Calculated results with some random noise added

{"formula": "cubic Sc2O3", "sg": "Ia-3", "case": "N on O's site next to a vacancy of Sc", "xc": "approximate HSE06", "binding energy (N_O²⁺ + V_Sc⁰ -> (N_O-V_Sc)²⁺, positive means attraction) [eV]": 5.11}
{"formula": "α-quartz GeO2", "sg": "No. 152", "case": "interstitial Pd diffusion, q = +2", "xc": "approximate HSE06", "migration barrier height along [0 0 1] [eV]": 0.9}
{"formula": "wurtzite GaN", "sg": "P63mc", "case": "Fe on Ga's site next to O on N's site", "xc": "approximate HSE06", "binding energy (Fe_Ga¹⁻ + O_N¹⁺ -> (Fe_Ga-O_N)⁰, positive means attraction) [eV]": 0.71}
{"formula": "bulk 2H-WS2", "sg": "No. 194", "case": "interstitial N diffusion, q = -1", "xc": "approximate HSE06", "2D migration barrier in the (0 0 1) plane [eV]": 2.9}